Predictions of a model fitted to DFT for real and hypothetical materials (not simulated directly):

Pm-3m RbHgF3(110) on Cmm2 V2MoO8(010) by ML-r2SCAN+rVV10 with HSE06 band edges => valence band discontinuity ΔE<sub>v</sub> (positive if higher in RbHgF<sub>3</sub>) -0.02 eV
In<sub>5</sub>Co<sub>2</sub>Cu<sub>2</sub>Sc<sub>2</sub> [P2/m], (100) facet by ML-r2SCAN => Cl adsorption energy (r2SCAN) -2.02 eV
Si<sub>2</sub>Hg<sub>3</sub>Mo<sub>3</sub>Se<sub>12</sub> [P2<sub>1</sub>2<sub>1</sub>2<sub>1</sub>], temperature: 300 by ML-r2SCAN+rVV10 => direction-averaged phonon thermal conductivity of the isotopically pure crystal at 300 K from the Boltzmann transport equation with r2SCAN 0.98 W/m·K
PbTe(100) with a SiC(100) (F-43m) overlayer, coincidence cell 2 by ML-r2SCAN+rVV10 (remark: this method failed a lab check) => ideal work of separation 2.39 J/m2
C<sub>2</sub>H<sub>6</sub>KO<sub>10</sub>P<sub>2</sub>Ga<sub>2</sub> [P-1] by ML-r2SCAN+U+rVV10 => electron effective mass 0.63 m0
InGaO3 [P63/mmc], Mg on Ga's site, in the growth that favours it most by ML-r2SCAN with HSE06 band edges (remark: further charges may be stable) => E<sub>form</sub> (E<sub>F</sub> at midgap) 1.41 eV
Zr<sub>5</sub>Al<sub>3</sub>C(10-10)/WSe<sub>2</sub>(0001) interface by ML-r2SCAN+rVV10 with HSE06 band edges (remark: this method failed a lab check) => E<sub>c</sub> − E<sub>F</sub> at the interface 0.53 eV
phosphorus [P-1], temp. 300 K by ML-r2SCAN+rVV10 => lattice contribution to thermal conductivity in the isotopically pure limit 6.0 W/m·K
RuB<sub>2</sub>(100) with a rhombohedral P(0001) overlayer by ML-r2SCAN+rVV10 (remark: this method failed a lab check) => ideal work of separation 1.68 J/m2
Ti<sub>2</sub>YN<sub>3</sub> [C2/m], (010) facet by ML-r2SCAN => E<sub>vac</sub> − E<sub>F</sub> 2.12 eV
Mn<sub>2</sub>CrGeC [I4/mcm] by ML-r2SCAN => shear modulus of elasticity 75 GPa
junction between In<sub>0.8125</sub>Ga<sub>0.1875</sub>As and In<sub>0.25</sub>Al<sub>0.625</sub>Ga<sub>0.125</sub>P on InP(001) by ML-HSE06 + spin-orbit coupling (remark: this method failed a lab check) => valence band discontinuity ΔE<sub>v</sub> (positive if higher in In<sub>0.8125</sub>Ga<sub>0.1875</sub>As) 0.57 eV
amorphous Sn29Se40Ge31 by ML-r2SCAN+rVV10 (remark: a learned potential made the glass) => density 5.31 g/cm^3
ordered Hf<sub>0.75</sub>Zr<sub>0.25</sub>O<sub>2</sub> [P-1], Sc dopant on a Hf site (Sc<sub>Hf</sub>) by ML-HSE06 (remark: further charges may be stable) => (0/-) CTL above the VBM 0.65 eV
BN:H glass (68 at.% B, 24 at.% N and 8 at.% H, 2.595 g/cc) by ML-r2SCAN (remark: a learned potential made the glass) => dielectric constant κ (static) 11.8
Ca(SH)Br [P63mc] by ML-HSE06 => estimated bandgap 5.27 eV
Cd<sub>4</sub>OS<sub>3</sub> [Pmn2<sub>1</sub>], Sm dopant on a Cd site (Sm<sub>Cd</sub>) by ML-r2SCAN with HSE06 band edges (remark: further charges may be stable; 4f levels left out) => (+/0) CTL above the VBM 1.77 eV
KRbTe<sub>5</sub> [Cm] by ML-r2SCAN+rVV10 => enthalpy of formation -0.63 eV/atom
Ca2MgO3 [C2/m] by ML-HSE06 => ε<sub>∞</sub> 3.29
RhNbTc [I4mm], (110) surface by ML-r2SCAN => E<sub>vac</sub> − E<sub>F</sub> 4.51 eV
Si covered by amorphous Dy<sub>0.8</sub>Ga<sub>0.2</sub>O<sub>1.5</sub> by ML-r2SCAN with hybrid band edges (remark: a learned potential made the glass; this method failed a lab check; 4f levels left out) => conduction band discontinuity ΔE<sub>c</sub> (positive if higher in Dy<sub>0.8</sub>Ga<sub>0.2</sub>O<sub>1.5</sub>) 1.37 eV
RuMnLaSrO<sub>6</sub> [Pc] by ML-HSE06 => estimated bandgap 1.24 eV
Pb<sub>2</sub>NbLi<sub>3</sub>Na<sub>2</sub>S<sub>7</sub> [Pm] by ML-r2SCAN+rVV10 => bulk elastic modulus 37.8 GPa
amorphous Sb19In11Se70 by ML-r2SCAN with HSE06's shift (remark: a learned potential made the glass; this method failed a lab check) => estimated Tauc gap energy E<sub>T</sub> 1.24 eV